At the ML-HSE06 + SOC level, the interface of Si$_{0.375}$Ge$_{0.625}$ with Si$_{0.21875}$Ge$_{0.65625}$Sn$_{0.125}$ on In$_{0.25}$Al$_{0.75}$As(001) (remark: this method failed a lab check) shows a valence band offset of Si$_{0.375}$Ge$_{0.625}$ with respect to Si$_{0.21875}$Ge$_{0.65625}$Sn$_{0.125}$ of -0.14 eV. According to ML-HSE06 + SOC, the interface of AlP with In$_{0.5}$Al$_{0.5}$As$_{0.0625}$P$_{0.9375}$ on In$_{0.25}$Al$_{0.75}$As(001) (remark: this method failed a lab check) has a valence band offset of AlP with respect to In$_{0.5}$Al$_{0.5}$As$_{0.0625}$P$_{0.9375}$ of -0.09 eV. According to ML-HSE06 + SOC, Si0.71875Ge0.25Sn0.03125/Ge on Si(001) (remark: this method failed a lab check) has a valence band offset of Si$_{0.71875}$Ge$_{0.25}$Sn$_{0.03125}$ with respect to Ge of -0.68 eV. According to ML-HSE06 + SOC, the interface of MgS with AlP on GaP(001) (remark: this method failed a lab check) has a valence band offset of MgS with respect to AlP of -1.60 eV. At the ML-HSE06 + SOC level, the interface of Si$_{0.9375}$Ge$_{0.0625}$ with ZnS$_{0.25}$Se$_{0.75}$ on Si$_{0.5}$Ge$_{0.5}$(001) (remark: this method failed a lab check) shows a valence band offset of Si$_{0.9375}$Ge$_{0.0625}$ with respect to ZnS$_{0.25}$Se$_{0.75}$ of 0.82 eV. According to ML-HSE06 + SOC, the interface of Zn$_{0.125}$Cd$_{0.875}$S$_{0.1875}$Se$_{0.8125}$ with AlSb on GaSb(110) (remark: this method failed a lab check) has a valence band offset of Zn$_{0.125}$Cd$_{0.875}$S$_{0.1875}$Se$_{0.8125}$ with respect to AlSb of -1.29 eV. At the ML-HSE06 + SOC level, the interface of In$_{0.4375}$Ga$_{0.5625}$As with In$_{0.5}$Ga$_{0.5}$As on In$_{0.5625}$Ga$_{0.4375}$As(001) (remark: this method failed a lab check) shows a valence band offset of In$_{0.4375}$Ga$_{0.5625}$As with respect to In$_{0.5}$Ga$_{0.5}$As of 0.02 eV. At the ML-HSE06 + SOC level, the interface of In$_{0.625}$Ga$_{0.375}$P$_{0.625}$Sb$_{0.375}$ with In$_{0.5625}$Al$_{0.4375}$As on In$_{0.3125}$Ga$_{0.6875}$As(001) (remark: this method failed a lab check) shows a valence band offset of In$_{0.625}$Ga$_{0.375}$P$_{0.625}$Sb$_{0.375}$ with respect to In$_{0.5625}$Al$_{0.4375}$As of 0.53 eV. At the ML-HSE06 + SOC level, the interface of Al$_{0.75}$Ga$_{0.25}$As$_{0.9375}$P$_{0.0625}$ with In$_{0.25}$Al$_{0.75}$As$_{0.5}$Sb$_{0.5}$ on InP(001) (remark: this method failed a lab check) shows a valence band offset of Al$_{0.75}$Ga$_{0.25}$As$_{0.9375}$P$_{0.0625}$ with respect to In$_{0.25}$Al$_{0.75}$As$_{0.5}$Sb$_{0.5}$ of -0.43 eV. According to ML-HSE06 + SOC, the interface of In$_{0.1875}$Ga$_{0.8125}$As$_{0.5625}$P$_{0.4375}$ with AlP on GaAs(110) (remark: this method failed a lab check) has a valence band offset of In$_{0.1875}$Ga$_{0.8125}$As$_{0.5625}$P$_{0.4375}$ with respect to AlP of 0.76 eV. According to ML-HSE06 + SOC, In0.9375Ga0.0625As/In0.6875Al0.25Ga0.0625P0.375Sb0.625 on InAs0.9375Sb0.0625(110) (remark: this method failed a lab check) has a valence band offset of In$_{0.9375}$Ga$_{0.0625}$As with respect to In$_{0.6875}$Al$_{0.25}$Ga$_{0.0625}$P$_{0.375}$Sb$_{0.625}$ of -0.28 eV. At the ML-HSE06 + SOC level, the interface of Si with Si$_{0.75}$Ge$_{0.25}$ on Ge(001) (remark: this method failed a lab check) shows a valence band offset of Si with respect to Si$_{0.75}$Ge$_{0.25}$ of -0.12 eV. At the ML-HSE06 + SOC level, GaAs0.25Sb0.75/GaAs on GaAs(001) (remark: this method failed a lab check) shows a valence band offset of GaAs$_{0.25}$Sb$_{0.75}$ with respect to GaAs of 0.93 eV. At the ML-HSE06 + SOC level, the interface of GaAs with In$_{0.125}$Al$_{0.0625}$Ga$_{0.8125}$As$_{0.375}$P$_{0.625}$ on InP(001) (remark: this method failed a lab check) shows a valence band offset of GaAs with respect to In$_{0.125}$Al$_{0.0625}$Ga$_{0.8125}$As$_{0.375}$P$_{0.625}$ of 0.19 eV. At the ML-HSE06 + SOC level, the interface of GaSb with In$_{0.375}$Al$_{0.625}$As$_{0.75}$Sb$_{0.25}$ on GaSb(001) (remark: this method failed a lab check) shows a valence band offset of GaSb with respect to In$_{0.375}$Al$_{0.625}$As$_{0.75}$Sb$_{0.25}$ of 0.55 eV. At the ML-HSE06 + SOC level, Ge/Si0.78125Ge0.21875 on InAs(110) (remark: this method failed a lab check) shows a valence band offset of Ge with respect to Si$_{0.78125}$Ge$_{0.21875}$ of 0.37 eV. According to ML-HSE06 + SOC, In0.4375Al0.5625As/In0.75Al0.25As on InP(001) (remark: this method failed a lab check) has a valence band offset of In$_{0.4375}$Al$_{0.5625}$As with respect to In$_{0.75}$Al$_{0.25}$As of -0.22 eV. At the ML-HSE06 + SOC level, the interface of In$_{0.625}$Al$_{0.375}$As with MgS on InP(110) (remark: this method failed a lab check) shows a valence band offset of In$_{0.625}$Al$_{0.375}$As with respect to MgS of 2.25 eV. According to ML-HSE06 + SOC, the interface of In$_{0.3125}$Ga$_{0.6875}$As$_{0.3125}$Sb$_{0.6875}$ with Al$_{0.0625}$Ga$_{0.9375}$Sb on GaSb(001) (remark: this method failed a lab check) has a valence band offset of In$_{0.3125}$Ga$_{0.6875}$As$_{0.3125}$Sb$_{0.6875}$ with respect to Al$_{0.0625}$Ga$_{0.9375}$Sb of -0.07 eV. At the ML-HSE06 + SOC level, the interface of Zn$_{0.1875}$Cd$_{0.8125}$S$_{0.625}$Se$_{0.375}$ with Hg$_{0.3125}$Zn$_{0.6875}$Se on GaAs(001) (remark: this method failed a lab check) shows a valence band offset of Zn$_{0.1875}$Cd$_{0.8125}$S$_{0.625}$Se$_{0.375}$ with respect to Hg$_{0.3125}$Zn$_{0.6875}$Se of -0.52 eV. At the ML-HSE06 + SOC level, the interface of InAs with In$_{0.25}$Al$_{0.0625}$Ga$_{0.6875}$As$_{0.1875}$Sb$_{0.8125}$ on InAs(001) (remark: this method failed a lab check) shows a valence band offset of InAs with respect to In$_{0.25}$Al$_{0.0625}$Ga$_{0.6875}$As$_{0.1875}$Sb$_{0.8125}$ of -0.53 eV. At the ML-HSE06 + SOC level, In0.3125Ga0.6875As0.375Sb0.625/Al0.875Ga0.125Sb on InP(001) (remark: this method failed a lab check) shows a valence band offset of In$_{0.3125}$Ga$_{0.6875}$As$_{0.375}$Sb$_{0.625}$ with respect to Al$_{0.875}$Ga$_{0.125}$Sb of 0.18 eV. According to ML-HSE06 + SOC, the interface of Al$_{0.8125}$Ga$_{0.1875}$As$_{0.125}$P$_{0.875}$ with In$_{0.125}$Ga$_{0.875}$P on GaAs$_{0.125}$P$_{0.875}$(001) (remark: this method failed a lab check) has a valence band offset of Al$_{0.8125}$Ga$_{0.1875}$As$_{0.125}$P$_{0.875}$ with respect to In$_{0.125}$Ga$_{0.875}$P of -0.43 eV. At the ML-HSE06 + SOC level, the interface of AlAs$_{0.375}$Sb$_{0.625}$ with In$_{0.375}$Ga$_{0.625}$As on InP(001) (remark: this method failed a lab check) shows a valence band offset of AlAs$_{0.375}$Sb$_{0.625}$ with respect to In$_{0.375}$Ga$_{0.625}$As of 0.07 eV. According to ML-HSE06 + SOC, the interface of Hg$_{0.6875}$Cd$_{0.0625}$Mg$_{0.25}$S$_{0.6875}$Te$_{0.3125}$ with MgS$_{0.375}$Te$_{0.625}$ on InP(001) (remark: this method failed a lab check) has a valence band offset of Hg$_{0.6875}$Cd$_{0.0625}$Mg$_{0.25}$S$_{0.6875}$Te$_{0.3125}$ with respect to MgS$_{0.375}$Te$_{0.625}$ of 0.16 eV. At the ML-HSE06 + SOC level, the interface of InAs$_{0.1875}$P$_{0.4375}$Sb$_{0.375}$ with CdSe on AlSb(001) (remark: this method failed a lab check) shows a valence band offset of InAs$_{0.1875}$P$_{0.4375}$Sb$_{0.375}$ with respect to CdSe of 0.97 eV. At the ML-HSE06 + SOC level, Ge/AlAs0.75P0.25 on In0.125Ga0.875As(001) (remark: this method failed a lab check) shows a valence band offset of Ge with respect to AlAs$_{0.75}$P$_{0.25}$ of 1.26 eV. According to ML-HSE06 + SOC, the interface of Zn$_{0.9375}$Cd$_{0.0625}$Se$_{0.1875}$Te$_{0.8125}$ with InP on GaSb(110) (remark: this method failed a lab check) has a valence band offset of Zn$_{0.9375}$Cd$_{0.0625}$Se$_{0.1875}$Te$_{0.8125}$ with respect to InP of 0.11 eV. At the ML-HSE06 + SOC level, the interface of CdS$_{0.4375}$Se$_{0.5625}$ with In$_{0.0625}$Al$_{0.625}$Ga$_{0.3125}$Sb on GaP(001) (remark: this method failed a lab check) shows a valence band offset of CdS$_{0.4375}$Se$_{0.5625}$ with respect to In$_{0.0625}$Al$_{0.625}$Ga$_{0.3125}$Sb of -1.79 eV. At the ML-HSE06 + SOC level, the interface of GaAs$_{0.5625}$Sb$_{0.4375}$ with Al$_{0.375}$Ga$_{0.625}$As$_{0.75}$Sb$_{0.25}$ on GaAs(001) (remark: this method failed a lab check) shows a valence band offset of GaAs$_{0.5625}$Sb$_{0.4375}$ with respect to Al$_{0.375}$Ga$_{0.625}$As$_{0.75}$Sb$_{0.25}$ of 0.38 eV. At the ML-HSE06 + SOC level, the interface of AlAs$_{0.8125}$P$_{0.1875}$ with Si$_{0.40625}$Ge$_{0.59375}$ on InP(001) (remark: this method failed a lab check) shows a valence band offset of AlAs$_{0.8125}$P$_{0.1875}$ with respect to Si$_{0.40625}$Ge$_{0.59375}$ of -0.87 eV. At the ML-HSE06 + SOC level, the interface of In$_{0.375}$Al$_{0.375}$Ga$_{0.25}$As with InAs$_{0.875}$P$_{0.125}$ on InP(001) (remark: this method failed a lab check) shows a valence band offset of In$_{0.375}$Al$_{0.375}$Ga$_{0.25}$As with respect to InAs$_{0.875}$P$_{0.125}$ of -0.23 eV.